Nb(110)/WO₃(010) interface; ML-r²SCAN+rVV10 with HSE06 band edges; n-type barrier height -0.14 eV
Pt(111)/LaInO₃(001) interface; ML-r²SCAN+rVV10 with HSE06 band edges; n-type barrier height 2.18 eV
Ag(001) on LiYF4(101) (scheelite structure); ML-r²SCAN+rVV10 with HSE06 band edges; n-type barrier height 3.92 eV
Re(0001) on CaWO4(001) (scheelite structure); ML-r²SCAN+rVV10 with HSE06 band edges; n-type barrier height 1.38 eV
Nb(110)/Ca-terminated CaTiO₃(010) interface; ML-r²SCAN+rVV10 with HSE06 band edges; n-type barrier height 0.20 eV
Cu₃Au(111)/MgO(001) interface; ML-r²SCAN+rVV10 with HSE06 band edges; n-type barrier height 3.89 eV
Fe(110)/SrMoO₄(001) interface; ML-r²SCAN+rVV10 with HSE06 band edges; n-type barrier height 0.86 eV
Ni(001)/AlN(101̄0) interface; ML-r²SCAN+rVV10 with HSE06 band edges; n-type barrier height 3.22 eV
CoAl(110)/Ca-terminated CaSnO₃(010) interface; ML-r²SCAN+rVV10 with HSE06 band edges; n-type barrier height 0.34 eV
CuPd(110) on YF3(111) (β-YF3 structure); ML-r²SCAN+rVV10 with HSE06 band edges; n-type barrier height 4.59 eV
AgMg(110) on Na2O(111) (antifluorite structure); ML-r²SCAN+rVV10 with HSE06 band edges; n-type barrier height 2.33 eV
Mg(0001)/LaInO₃(010) interface; ML-r²SCAN+rVV10 with HSE06 band edges; n-type barrier height 0.98 eV
K(110)/baddeleyite-structured HfO₂(1̄11) interface; ML-r²SCAN+rVV10 with HSE06 band edges; n-type barrier height 0.71 eV
CoAl(110)/AlPO₄(101̄2) interface; ML-r²SCAN+rVV10 with HSE06 band edges; n-type barrier height 2.89 eV
TiN(001)/MgGa₂O₄(001) interface; ML-r²SCAN+rVV10 with HSE06 band edges; n-type barrier height 0.45 eV
Ni(001)/BaO-terminated BaSnO₃(001) interface; ML-r²SCAN+rVV10 with HSE06 band edges; n-type barrier height -0.28 eV
Mo(110)/YPO₄(100) interface; ML-r²SCAN+rVV10 with HSE06 band edges; n-type barrier height 3.29 eV
Ta(110)/LaOCl(001) interface; ML-r²SCAN+rVV10 with HSE06 band edges; n-type barrier height 1.40 eV
TiN(001)/WO₃(010) interface; ML-r²SCAN+rVV10 with HSE06 band edges; n-type barrier height -0.10 eV
Cd(0001)/KBr(110) interface; ML-r²SCAN+rVV10 with HSE06 band edges; n-type barrier height 2.27 eV
Al₃Sc(111)/Li-terminated LiAlO₂(101) interface; ML-r²SCAN+rVV10 with HSE06 band edges; n-type barrier height 2.02 eV
Ag(111) on YF3(010) (β-YF3 structure); ML-r²SCAN+rVV10 with HSE06 band edges; n-type barrier height 3.78 eV
Cu(111)/HfGeO₄(112) interface; ML-r²SCAN+rVV10 with HSE06 band edges; n-type barrier height 2.96 eV
RuAl(110) on GeO2(0001) (quartz structure); ML-r²SCAN+rVV10 with HSE06 band edges; n-type barrier height 0.49 eV
Nb(110)/GaPO₄(011̄2) interface; ML-r²SCAN+rVV10 with HSE06 band edges; n-type barrier height 2.28 eV
Cu₃Au(111)/PbWO₄(101) interface; ML-r²SCAN+rVV10 with HSE06 band edges; n-type barrier height 2.07 eV
Zr(0001)/ZnTiO₃(101̄4) interface; ML-r²SCAN+rVV10 with HSE06 band edges; n-type barrier height 0.87 eV
Au(111) on Y2O3(110) (bixbyite structure); ML-r²SCAN+rVV10 with HSE06 band edges; n-type barrier height 3.31 eV
Sb(0001)/LaOBr(001) interface; ML-r²SCAN+rVV10 with HSE06 band edges; n-type barrier height 1.75 eV
Cu(001)/BaF₂(110) interface; ML-r²SCAN+rVV10 with HSE06 band edges; n-type barrier height 3.67 eV
Ta(110)/MgO(110) interface; ML-r²SCAN+rVV10 with HSE06 band edges; n-type barrier height 2.35 eV
Fe(110)/BeO(112̄0) interface; ML-r²SCAN+rVV10 with HSE06 band edges; n-type barrier height 4.96 eV